ML estimates for materials that may not exist (not calculations):

Crystal, Space group, Theory, Result
La₁₂Mg₃Te₈Mo₂P₃, "I4mm, tetragonal", ML-r2SCAN+rVV10, "ħω_p,min 0.77 eV"
Pb₂Al₂Si₂O₉, "Pbcn, orthorhombic", ML-r2SCAN shifted to the HSE06 gap, estimated absorption onset relative to the band gap 0.566 eV